Surrogate-model predictions

formula	functional	interfacial work of separation [J/m2]
cadmium telluride (111)A deposited on sodium sulfide (111)	ML-estimated r2SCAN+rVV10	0.65